Approximate values: calculated results with some random noise added.

For reference, the approximate HSE06 hybrid DFT binding energy (positive if they attract) (Fermi level at mid-gap) for the Sn-vacancy pair (Sn_In–Va_Ga) in IGZO (InGaZnO4) (P2/m, compositionally ordered alloy) (remark: the host may rearrange around v_Ga(0); v_Ga can rearrange into a lower defect) is 0.39 eV.
Estimated binding energy (positive if they attract) (Hf_Al(-1) + H_i(-1) → Hf_Al–H_i(-2)) for Hf on Al's site next to interstitial H in θ-Al2O3 (C2/m) (approximate PBE0): 0.33 eV.
The approximate r2SCAN meta-GGA binding energy (positive if they attract) (Ga_As(-2) + Sn_Ga(+1) → Ga_As–Sn_Ga(-1)) for the Ga-Sn pair (Ga_As–Sn_Ga) in gallium arsenide (GaAs) (remark: Ga_As–Sn_Ga(-1) can rearrange into a lower defect) is about 1.53 eV.
Applied to the Ga-Zr pair (Ga_Al–Zr_Al) in aluminum nitride (AlN), approximate PBE0 gives the binding energy (positive if they attract) (Ga_Al(0) + Zr_Al(-1) → Ga_Al–Zr_Al(-1)) as about -0.16 eV.
With the approximate HSE06 hybrid DFT functional, the binding energy (positive if they attract) (Fermi level at the host's own trapped hole's level) for Ca on Ga's site next to Hf on Ga's site in beta-Ga2O3 (C2/m) works out to about 0.23 eV.
Here the binding energy (positive if they attract) (Al_Si(-1) + C_N(0) → Al_Si–C_N(-1)) for the Al-C pair (Al_Si–C_N) in sinoite (disilicon dinitride oxide) is given by approximate HSE06 hybrid DFT as -0.17 eV.
If approximate HSE06 hybrid DFT is used for the H-O pair (H_i–O_i) in germanium (Ge), the resulting binding energy (positive if they attract) (Fermi level at mid-gap) is 1.0 eV.
At the approximate r2SCAN meta-GGA level, the binding energy (positive if they attract) (B_Al(+1) + Y_Al(0) → B_Al–Y_Al(+1)) for the B-Y pair (B_Al–Y_Al) in aluminum nitride (AlN) is about 0.49 eV.
The approximate r2SCAN meta-GGA data give the binding energy (positive if they attract) (La_Hf(+1) + H_i(+1) → La_Hf–H_i(+2)) for La on Hf's site next to interstitial H in HfZrO4 (Pc, an ordered alloy) (remark: the host may rearrange around La_Hf–H_i(+2); the host may rearrange around La_Hf(+1)) as 0.37 eV.
Approximate HSE06 hybrid DFT predicts the binding energy (positive if they attract) (N_O(-1) + v_O(+1) → N_O–v_O(0)) for the N-vacancy pair (N_O–Va_O) in cubic scandium oxide to be 0.7 eV.
The approximate HSE06 hybrid DFT data give the binding energy (positive if they attract) (C_N(+3) + In_Ga(0) → C_N–In_Ga(+3)) for the C-In pair (C_N–In_Ga) in gallium nitride (GaN) (remark: the host may rearrange around C_N(+3)) as 1.09 eV.
Entry for the Fe-Mg pair (Fe_Ga–Mg_Ga) in β-gallium oxide (C2/m): approximate r2SCAN meta-GGA binding energy (positive if they attract) (Fe_Ga(+1) + Mg_Ga(0) → Fe_Ga–Mg_Ga(+1)) = 0.6 eV.
For the binding energy (positive if they attract) (v_O(+2) + v_O(+2) → v_O–v_O(+4)) for an oxygen divacancy (Va_O–Va_O) in rhombohedral perovskite lanthanum aluminate, the approximate HSE06 hybrid DFT value is about -0.4 eV.
Going by approximate HSE06 hybrid DFT, the binding energy (positive if they attract) (Fermi level at the valence band's top) for Ga on Cd's site next to P on Te's site in zinc-blende CdTe (F-43m) (remark: the host may rearrange around P_Te(+1)) should be -0.19 eV.
